lithium niobium boride (LiNbB₄) [Immm], (0 1 1) surface by ML-DFT (PBEsol) => surface energy σ 2.61 J m⁻²